orthorhombic PtCaO₃ (Pnma) | ML-HSE06 hybrid DFT | predicted bandgap energy: 2.09 eV
hexagonal strontium aluminate (P6₃) | ML-GW (G₀W₀@r2SCAN) | predicted bandgap energy: 7.13 eV
rhombohedral BiTmBa₂O₆ (R3̄) | ML-HSE06 hybrid DFT (remark: 4f levels left out) | predicted bandgap energy: 3.67 eV
trigonal B₃Sb₅As₃P₄ (P3m1) | ML-HSE06 hybrid DFT | predicted bandgap energy: 0.00 eV
Th3Pd2Al7 (P4/mmm) | ML-HSE06 hybrid DFT | predicted bandgap energy: 0.00 eV
monoclinic Ga₃Mg₂Y₆Ca₂Li₄N₁₃ (P2₁/m) | ML-HSE06 hybrid DFT | predicted bandgap energy: 2.55 eV
AgTiS2 (R3m) | ML-HSE06 hybrid DFT | predicted bandgap energy: 0.46 eV
Ba4CaTiNb2O12 (P63mc) | ML-HSE06 hybrid DFT | predicted bandgap energy: 4.36 eV
monoclinic CoCeSbO (P2₁/c) | ML-GW (G₀W₀@r2SCAN) | predicted bandgap energy: 0.17 eV
tetragonal Ca₂Si₂PN₃ (P4̄2m) | ML-HSE06 hybrid DFT | predicted bandgap energy: 2.07 eV
tetragonal GaLa₂BN₄ (I4̄) | ML-HSE06 hybrid DFT | predicted bandgap energy: 2.88 eV
rhombohedral LaFe₂BiO₆ (R3) | ML-HSE06 hybrid DFT | predicted bandgap energy: 3.19 eV
tetragonal SnMgCu₂Te₄ (I4̄) | an ML model of an optimally tuned hybrid with spin-orbit coupling | predicted bandgap energy: 0.75 eV
tetragonal magnesium gallate (P4₁22) | ML-HSE06 hybrid DFT | predicted bandgap energy: 4.79 eV
monoclinic NiH₂I₂ (C2/m) | ML-HSE06 hybrid DFT | predicted bandgap energy: 2.59 eV
triclinic GaPb₆TlRb₈O₁₂ (P1) | ML-HSE06 hybrid DFT | predicted bandgap energy: 2.56 eV